Surrogate-model predictions

MgCl₂ (0001) (P-3m1) with a MgAg (111) (Pm-3m) overlayer / surrogate r2SCAN+rVV10 (remark: this method failed a lab check: work of separation) / work of separation per unit area: 0.2 J m⁻²
I4/mcm Ta2Si(101) on I4/mmm NbGa3(001) / surrogate r2SCAN+rVV10 / work of separation per unit area: 3.5 J m⁻²
I4/mmm Bi2O2Te(103) on Fm-3m PbTe(111) / surrogate r2SCAN+rVV10 / work of separation per unit area: 0.4 J m⁻²
Zr₃GeO₈ (101) (I-42m) with a Ru₂Si (001) (Pnma) overlayer / surrogate r2SCAN+rVV10 (remark: this method failed a lab check: work of separation) / work of separation per unit area: 1.8 J m⁻²
I4/mcm TiSb2(101) on Pnma PdGe(101) / surrogate r2SCAN+rVV10 / work of separation per unit area: 1.7 J m⁻²
SrMg₂Bi₂ (0001) (P-3m1) with a Nb (110) (Im-3m) overlayer / surrogate r2SCAN+rVV10 (remark: this method failed a lab check: work of separation) / work of separation per unit area: 1.6 J m⁻²
P4/mmm CoPt(001) on R-3c LaCuO3(10-14) / surrogate r2SCAN+rVV10 / work of separation per unit area: 3.4 J m⁻²
SnSb₂Te₄ (0001) (R-3m) with a ZnTe (111)B (F-43m) overlayer / surrogate r2SCAN+rVV10 / work of separation per unit area: 0.3 J m⁻²
NaTmS₂ (0001) (R-3m) with a ZnSe (111)A (F-43m) overlayer / surrogate r2SCAN+rVV10 / work of separation per unit area: 0.6 J m⁻²
LaCuO₂ (01-12) (R-3m) with a Cu₂CdSnS₄ (001) (I-42m) overlayer / surrogate r2SCAN+rVV10 / work of separation per unit area: 0.7 J m⁻²
R-3m Sr2NI(10-14) on P-62m SrP(10-10) / surrogate r2SCAN+rVV10 / work of separation per unit area: 0.7 J m⁻²
Sn(100) on TaB(111) (CrB structure) / surrogate r2SCAN+rVV10 (remark: this method has passed no lab check, and failed one on pairs that react) / interface separation energy: 2.3 J m⁻²
Fd-3m NdPt2(111) on P63mc BeO(0001)B / surrogate r2SCAN+rVV10 (remark: this method failed a lab check: work of separation) / work of separation per unit area: 2.5 J m⁻²
Pnma PdGe(101) on P6/mmm HfB2(11-20) / surrogate r2SCAN+rVV10 / work of separation per unit area: 3.2 J m⁻²
Ce (111) coating on WSi₂ (101) / surrogate r2SCAN+rVV10 (remark: this method has passed no lab check, and failed one on pairs that react) / interface separation energy: 3.2 J m⁻²
BaSiF₆ (11-20) (R-3m) with a Mg (10-11) (P6₃/mmc) overlayer / surrogate r2SCAN+rVV10 (remark: this method failed a lab check: work of separation) / work of separation per unit area: 0.5 J m⁻²
Co (0001) coating on YB₆ (111) / surrogate r2SCAN+rVV10 (remark: this method has passed no lab check, and failed one on pairs that react) / interface separation energy: 3 J m⁻²
NbSi₂ (0001) (P6₂22) with a Mo₅Si₃ (110) (I4/mcm) overlayer / surrogate r2SCAN+rVV10 / work of separation per unit area: 4.3 J m⁻²
MoSe₂ (0001) (P6₃/mmc) with a CdBr₂ (0001) (P6₃mc) overlayer / surrogate r2SCAN+rVV10 / work of separation per unit area: 0.3 J m⁻²
V (110) coating on AlPO₄ (10−12) / surrogate r2SCAN+rVV10 (remark: this method failed a lab check: a work of adhesion's change between two substrates) / interface separation energy: 1.9 J m⁻²
Gd₂BiO₂ (101) (I4/mmm) with a VN (100) (Fm-3m) overlayer / surrogate r2SCAN+rVV10 / work of separation per unit area: 1.3 J m⁻²
In₂Ge₂O₇ (010) (C2/m) with an YNi₂ (111) (Fd-3m) overlayer / surrogate r2SCAN+rVV10 (remark: this method failed a lab check: work of separation) / work of separation per unit area: 3.2 J m⁻²
Fd-3m ZrW2(100) on P-43m Cu3TaSe4(100) / surrogate r2SCAN+rVV10 (remark: this method failed a lab check: work of separation) / work of separation per unit area: 2.2 J m⁻²
CoGe (001) (C2/m) with a Ho (0001) (P6₃/mmc) overlayer / surrogate r2SCAN+rVV10 / work of separation per unit area: 4.1 J m⁻²